| formula | space group | functional | frequency of the highest phonon mode [cm^-1] |
|---|---|---|---|
| Ba₁₀Te₂₆Ta₆ | P3̄, trigonal | ML-r²SCAN | 215 |
| NiTaSbTe₄ | P4/nnc, tetragonal | ML-r2SCAN+rVV10 | 228 |
| RaSr2CaSb2O | I4mm | ML-r2SCAN+rVV10 | 358 |
| VAgO₂F₂ | P2₁/m, monoclinic | ML-r2SCAN+U | 1019 |
| Co₂Ag₃F₇ | C2, monoclinic | ML-r2SCAN+U | 491 |
| Ga₅Na₃Rb₂Te₆Se₄ | P1̄, triclinic | ML-r2SCAN+rVV10 | 281 |
| InFe₂Ti₂Sb | I4̄2d, tetragonal | ML-r²SCAN | 309 |
| Zn₄Tm₈Ba₅O₂₁ | I4/m, tetragonal | ML-r²SCAN | 624 |
| TiSO₄ | P1, triclinic | ML-r2SCAN+U | 1123 |
| Bi₄Na₅Ge₄O₁₆F | I4̄, tetragonal | ML-r²SCAN | 838 |
| Y₃Ac₅O₁₂ | I2₁2₁2₁, orthorhombic | ML-r²SCAN | 563 |
| Cu₃Cs₄F₁₀ | Cmce, orthorhombic | ML-r²SCAN | 521 |
| HgAgAl₅S₁₆ | I4̄, tetragonal | ML-r2SCAN+rVV10 | 524 |
| InOF | Pnma, orthorhombic | ML-r2SCAN+rVV10 | 671 |
| PtCuF₄ | P2₁/c, monoclinic | ML-r2SCAN+rVV10 | 603 |
| LaTe₂ | P4/nmm, tetragonal | ML-r2SCAN+rVV10 | 165 |
| PdRb₂I₂Br₄ | I4/mmm, tetragonal | ML-r2SCAN+rVV10 | 267 |
| AuSr₂Sb | Fm3̄m, cubic | ML-r2SCAN+rVV10 | 146 |
| Zn2Ti3O8 | C2/m | ML-r²SCAN | 762 |
| Cu₁₈Cd₁₂Th₂Hf₃O₄₀ | P2₁, monoclinic | ML-r2SCAN+U | 690 |
| SnMnMgO₄ | Imma, orthorhombic | ML-r2SCAN+U | 673 |
| VIF | Pmmn | ML-r2SCAN+U+rVV10 | 431 |
| U₂BaO₆ | Cmc2₁, orthorhombic | ML-r2SCAN+U | 803 |
| LaGa3O6 | C2 | ML-r²SCAN | 808 |